Output of a DFT surrogate for possibly hypothetical materials (not first-principles results).

B₂Ba₂CaO₁₄Si₄ [I4̄2m, tetragonal] by ML-DFT (r2SCAN) → vibrational free energy (50 K) 94.9 meV/atom